Machine-learning estimates, not calculations

Pm-3m CoAl(100) on I-43d Y2C3(110) | ML-predicted r2SCAN+rVV10 | work of separation 3.55 J m-2
copper(111) on a Sr₄P₂O(101) substrate | ML-predicted r2SCAN+rVV10 (remark: this method failed a lab check: work of separation) | work of separation 1.47 J m-2
P63mc MoN(11-20) on P-3m1 TiTe2(0001) | ML-predicted r2SCAN+rVV10 | work of separation 1.25 J m-2
P63/mmc Ho(0001) on P63/mmc Ti(10-10) | ML-predicted r2SCAN+rVV10 | work of separation 3.24 J m-2
SrMg(100) on an indium arsenide (110) substrate | ML-predicted r2SCAN+rVV10 (remark: this method failed a lab check: work of separation) | work of separation 1.46 J m-2
SrSn(010) on a cobalt aluminide (110) substrate | ML-predicted r2SCAN+rVV10 | work of separation 1.39 J m-2
niobium diboride (10-11) on a NbRu(101) substrate | ML-predicted r2SCAN+rVV10 | work of separation 4.29 J m-2
Pm-3m HoHg(100) on P63/mmc Be(0001) | ML-predicted r2SCAN+rVV10 | work of separation 2.72 J m-2
Fm-3m NiSi2(111) on P63/mmc Ti2AlN(0001) | ML-predicted r2SCAN+rVV10 | work of separation 4.09 J m-2
indium phosphide (110) on an AlInAs₂(100) [zincblende (110)] substrate | ML-predicted r2SCAN+rVV10 | work of separation 1.82 J m-2
manganese titanate (0001) on a ruthenium diantimonide (110) substrate | ML-predicted r2SCAN+rVV10 | work of separation 0.74 J m-2
Ta₂Ni(211) on a zirconium silicate (110) substrate | ML-predicted r2SCAN+rVV10 (remark: this method failed a lab check: work of separation) | work of separation 1.71 J m-2